Neither calculated nor measured, every value below is a machine-learned model's estimate of what the named method would find. Some random noise has been added.

This section concerns the defect in Ge made by adding interstitial Ag to a cluster of two Be substituted next to a vacancy, whose interstitial detachment energy (cost of moving the added interstitial far from the cluster, all species neutral) in ML-predicted HSE is about 3.4 eV.
Checked the ML-predicted HSE E_bind (neutral defects, isolated defects minus complex) for the silver–magnesium complex (AgSi–MgGe) in zincblende SiGe (alloy in an ordered configuration) and got 1.8 eV.
Note that the ML-predicted HSE Eb (neutral defects, > 0 is attractive) for Cd on Ge's site next to Na on Si's site in zinc-blende SiGe (F-43m, an ordered alloy) is 1.82 eV.
Density functional theory with ML-predicted HSE puts the incremental interstitial binding energy for the defect in diamond-cubic Ge (Fd-3m) made by adding an interstitial F atom to a cluster of one P substituted next to a vacancy (remark: all defects neutral) at about 1.67 eV.
When P on Si's site next to Zr on Si's site in zinc-blende SiGe (F-43m, an ordered alloy) is treated with ML-predicted HSE, the binding energy (positive means attraction) for neutral defects is 0.5 eV.
In the case of the vacancy-dopant cluster Mg4V in diamond-cubic Ge after capturing the Mo interstitial, the incremental binding energy (separate cluster and interstitial minus the combined complex, all neutral) from ML-predicted HSE is 2.50 eV.
Question: For interstitial N complexed with interstitial W in α-germanium, what is the binding energy (positive if they attract) (between neutral defects) in ML-predicted HSE? Answer: 2.6 eV.
